ML-r2SCAN gives K2Sn3Te3S (P21) a predicted band gap of 1.22 eV.